A fitted model's guesses for real and hypothetical materials

When monolayer MoSe2 on NiTe2 is calculated with ML-r²SCAN+rVV10, the unrelaxed W<sub>sep</sub> is 0.3 J/m².
When monolayer α-In2Se3 (tetrahedral In down) on Os(0001) is calculated with ML-r²SCAN+rVV10, the unrelaxed W<sub>sep</sub> is 2.6 J/m².
We ran ML-r²SCAN+rVV10 on single-layer α-In<sub>2</sub>Se<sub>3</sub> (octahedral In down) supported on NiTe<sub>2</sub> and found that its unrelaxed W<sub>sep</sub> is 0.3 J/m².
We ran ML-r²SCAN+rVV10 on single-layer MoS<sub>2</sub> supported on VN(100) and found that its unrelaxed W<sub>sep</sub> is 0.7 J/m².
We ran ML-r²SCAN+rVV10 on monolayer SnSe on Ga(010) and found that its unrelaxed W<sub>sep</sub> is 1.0 J/m².
We ran ML-r²SCAN+rVV10 on single-layer WSi<sub>2</sub>N<sub>4</sub> supported on As(0001) and found that its unrelaxed W<sub>sep</sub> is 0.3 J/m².
We ran ML-r²SCAN+rVV10 on single-layer MoSi<sub>2</sub>N<sub>4</sub> supported on NbSe<sub>2</sub> and found that its unrelaxed W<sub>sep</sub> is 0.3 J/m².
When single-layer BiOBr supported on HfSiS is calculated with ML-r²SCAN+rVV10, the unrelaxed W<sub>sep</sub> is 0.2 J/m².